compound & space group & functional & average volume per atom [Å3/atom] \\
\hline
Ra7Rh7F34 & P4mm & ML-r2SCAN & 15.3 \\
RbMo3O3 (rubidium molybdenum oxide) & #12 & ML-r²SCAN+rVV10 & 15.5 \\
Ba$_5$Fe$_2$Ni$_2$As$_6$P & C2 & ML-r²SCAN+rVV10 & 25.1 \\
HfRh$_6$As$_4$ & P$\bar{6}$m2 & ML-r2SCAN & 15.2 \\